| crystal | space group | theory | luminous transmittance of a 10 nm thick film [%] |
|---|---|---|---|
| yttrium silver germanide (YAgGe) | P-62m | ML-r²SCAN | 23.3 |
| Zn-Al compound Zn7Al6 | R-3m | ML-r²SCAN | 9.4 |